Machine-learning estimates, not calculations

We ran ML-r2SCAN+rVV10 on Al3Sc (111) deposited on LiCl (110) (rock salt structure) (remark: this method failed a lab check: a work of adhesion's change between two substrates) and found that its W_sep is 0.5 J/m2.
When a CaZrO3 (100) (Pnma)/WS2 (0001) (P63/mmc) stack is calculated with ML-r2SCAN+rVV10, the W_sep is 0.4 J/m2.
We ran ML-r2SCAN+rVV10 on Pnma NaMgF3(101) on P213 RuSi(100) and found that its W_sep is 0.6 J/m2.
When Pn-3m Cu2O(110) on F-43m NbRuSb(110) is calculated with ML-r2SCAN+rVV10, the W_sep is 2.4 J/m2.
We ran ML-r2SCAN+rVV10 on an YOF (0001) (R-3m)/IrF3 (0001) (R-3c) stack and found that its W_sep is 0.4 J/m2.
When an YVO4 (100) (I41/amd)/PrCuS2 (001) (P21/c) stack is calculated with ML-r2SCAN+rVV10, the W_sep is 0.8 J/m2.
When an YPd3 (110) (Pm-3m)/GaAs (110) (F-43m) stack is calculated with ML-r2SCAN+rVV10 (remark: this method failed a lab check: work of separation), the W_sep is 2.2 J/m2.
When Pm-3n Nb3Pt(110) on Ia-3 In2O3(110) is calculated with ML-r2SCAN+rVV10 (remark: this method failed a lab check: work of separation), the W_sep is 3.7 J/m2.